Calculated results with some random noise added

Crystal & Symmetry & Case & Method & Remark & Result \\
\hline
cubic Y2O3 & - & interstitial H next to interstitial H & approximate HSE06 & - & reaction energy gain for H_i(-1) + H_i(-1) → H_i–H_i(-2) -1.01 eV \\
hexagonal La2O3 & - & substitutional silicon on the lanthanum sublattice paired with a H_i interstitial & approximate HSE06 & - & fixed-charge binding energy (q = +2) 0.92 eV \\
Cu2O & Pn-3m & N-on-O substitution and Cl occupying one O site on neighbouring sites & approximate HSE06 & Cl_O–N_O can rearrange into a lower defect & energy released by the reaction Cl_O(+1) + N_O(-1) → Cl_O–N_O(0) 0.93 eV \\
C & Fd-3m & O at a C site paired with interstitial C & approximate HSE06 & - & binding energy (positive if they attract) (O_C(0) + C_i(0) → O_C–C_i(0)) 9.49 eV \\
2H-MoS2 & P63/mmc & nearest-neighbor pair of a V_S vacancy and substitutional N on the S sublattice & approximate HSE06 & - & binding energy at E_F = mid-gap 0.72 eV \\
α-quartz SiO2 & - & carbon at a silicon site paired with a S_O substitution & approximate HSE06 & C_Si–S_O can rearrange into a lower defect & energy lowering upon pairing, C_Si(0) + S_O(+1) → C_Si–S_O(+1) 1.33 eV \\
wurtzite ZnO & P63mc & complex of S occupying one O site and Al occupying one Zn site at nearest-neighbour separation & approximate HSE06 & - & binding energy (positive if they attract) (Al_Zn(+1) + S_O(0) → Al_Zn–S_O(+1)) -0.2 eV \\
alpha-Al2O3 & - & Cl atom occupying an O site next to an O vacancy & approximate HSE06 & - & reaction energy gain for Cl_O(+1) + v_O(+2) → Cl_O–v_O(+3) -0.44 eV \\
4H-SiC & - & substitutional O on the C site directly beside the O interstitial & approximate HSE06 & - & complex binding energy, O_C(0) + O_i(0) → O_C–O_i(0) 4.71 eV \\
m-HfO2 & - & first-neighbour pair formed by Nb occupying one Hf site and an interstitial H atom & approximate HSE06 & - & binding energy with the Fermi level at the conduction band's bottom -0.53 eV \\
zinc-blende CdTe & - & P on Te's site next to a vacancy of Cd & approximate HSE06 & the host may rearrange around P_Te–v_Cd(0); P_Te–v_Cd can rearrange into a lower defect & binding energy (positive if they attract) (between neutral defects) 1.4 eV \\
bulk 2H-WSe2 & - & P on Se's site next to a vacancy of Se & approximate HSE06 & - & binding energy with the Fermi level at the valence band's top -0.28 eV \\
beta-Ga2O3 & - & Zn_Ga-V_Ga pair & approximate HSE06 & Zn_Ga–v_Ga(-3) may not be converged; Zn_Ga–v_Ga can rearrange into a lower defect; the host may rearrange around v_Ga(-2); v_Ga can rearrange into a lower defect & binding energy (positive if they attract) (Zn_Ga(-1) + v_Ga(-2) → Zn_Ga–v_Ga(-3)) -0.82 eV \\
monoclinic ZrO2 & - & single C atom replacing O as a nearest neighbour of the Y-on-Zr substitution & approximate HSE06 & C_O–Y_Zr(+5) may not be converged; C_O(+6) may not be converged & association energy for C_O(+6) + Y_Zr(-1) → C_O–Y_Zr(+5) 1.3 eV \\
HfSiO4 & I41/amd & Si substituting for Hf paired with a H_i interstitial & approximate HSE06 & - & fixed-charge binding energy for Si_Hf(0) + H_i(-1) → Si_Hf–H_i(-1) 2.73 eV \\
bulk hexagonal BN & - & O_N substitution next to substitutional Si on the B sublattice & approximate HSE06 & O_N–Si_B(-2) may not be converged & pair binding energy at total charge -2 2 eV \\
silicon & - & Al_Si substitution paired with an extra, interstitial chromium atom & approximate HSE06 & - & binding energy (positive if they attract) (between neutral defects) 1.88 eV \\
crystalline InGaZnO4, with Ga and Zn ordered in rows & - & Sn on the In site paired with substitutional Zn on the Ga sublattice & approximate HSE06 & - & binding energy of the pair in charge state 0 0.25 eV \\
α-GaN & - & single Fe atom replacing Ga directly beside a single Ga vacancy & approximate HSE06 & - & pair binding energy (Fe_Ga(0) + v_Ga(-2) → Fe_Ga–v_Ga(-2)) 0.26 eV \\
cubic ZnS & - & Ag on Zn's site next to a vacancy of Zn & approximate HSE06 & Ag_Zn–v_Zn(+1) can rearrange into a lower defect; the host may rearrange around Ag_Zn–v_Zn(+1); Ag_Zn–v_Zn can rearrange into a lower defect; the host may rearrange around v_Zn(+1) & binding energy for Ag_Zn(0) + v_Zn(+1) → Ag_Zn–v_Zn(+1) 0.58 eV \\
periclase (MgO) & - & O vacancy beside Ga replacing a Mg atom & approximate HSE06 & - & complex binding energy with E_F at mid-gap 0.45 eV \\
SiGe, ordered as zinc blende (the real alloy is random) & - & empty Ge lattice site immediately neighbouring a single C atom replacing Si & approximate HSE06 & C_Si–v_Ge(0) can rearrange into a lower defect; C_Si(0) can rearrange into a lower defect; v_Ge(0) can rearrange into a lower defect & association energy for C_Si(0) + v_Ge(0) → C_Si–v_Ge(0) 0.64 eV \\
wurtzite AlN & - & single Al vacancy directly beside the H_i defect & approximate HSE06 & v_Al can rearrange into a lower defect & binding energy in the neutral charge state 5.36 eV \\
cubic InP & F-43m & P on In's site next to Si on In's site & approximate HSE06 & - & binding energy at E_F = the conduction band's bottom 0.65 eV \\
romarchite (SnO) & - & complex of Ga on the Sn sublattice and a single Ga atom replacing Sn at nearest-neighbour separation & approximate HSE06 & - & reaction energy gain for Ga_Sn(0) + Ga_Sn(0) → Ga_Sn–Ga_Sn(0) 0.94 eV \\
rhombohedral LaAlO3 & - & H_i-H_i pair & approximate HSE06 & - & binding energy, neutral complex from neutral partners 3.99 eV \\
HfZrO4 & Pc & Sr-on-Hf substitution adjacent to the Ti-on-Hf substitution, an ordered alloy & approximate HSE06 & - & binding energy (positive if they attract) (Sr_Hf(-2) + Ti_Hf(-2) → Sr_Hf–Ti_Hf(-4)) -1.02 eV \\
Ge-I & - & S on the Ge site paired with a vacancy on the Ge site & approximate HSE06 & - & neutral complex dissociation energy 2.59 eV \\
zinc-blende GaSb & F-43m & Be in place of one Ga atom next to Ga replacing a Sb atom & approximate HSE06 & Ga_Sb(0) may not be converged & pair binding energy (Be_Ga(-1) + Ga_Sb(0) → Be_Ga–Ga_Sb(-1)) 0.52 eV \\
cubic Sc2O3 & Ia-3 & F_O-N_O pair & approximate HSE06 & - & fixed-charge binding energy for F_O(0) + N_O(-1) → F_O–N_O(-1) 0.22 eV \\